Estimates, from a fitted model

For each compound: ML-estimated hardness [GPa]; ML-estimated bulk modulus K [GPa]; ML-estimated Debye temperature θ_D [K]; ML-estimated melting temperature T_m [kelvins]; ML-estimated thermal conductivity [W/(m K)]
NiSbO = 7.5, 126, 335, 1357, 28.9
LuGeS = 4.75, 94, 308, 1779, 18.0
TiAu3.99Pt0.01 = 2.22, 160, 191, 1360, 15.5
Sc0.6Y0.4N = 17.7, 198, 719, 2899, 10.2
YS2 = 3.88, 84, 349, 1764, 2.88
Zr3PrSi2B12 = 20.1, 197, 823, 2636, 46.0
Er2SiO = 7.6, 113, 350, 2255, 9.2
InLa [#225] = 1.21, 48.4, 182, 1459, 12.7
FeCo0.79GeMo1.21 = 7.8, 203, 352, 1497, 8.2
Mn0.3V0.7C [#225] = 20.9, 242, 789, 2353, 19.2
Ti0.5V0.5C = 32.8, 260, 914, 3006, 31.9
FeBi2S4 = 1.39, 40.0, 209, 1079, 1.09
B4Ru3 = 17.1, 315, 685, 2147, 110
Te2N2O = 1.93, 19.4, 178, 588, 2.11
Cu5Si3 = 7.0, 129, 417, 1065, 58
HfCr0.5Al1.5 = 9.0, 137, 382, 1913, 5.4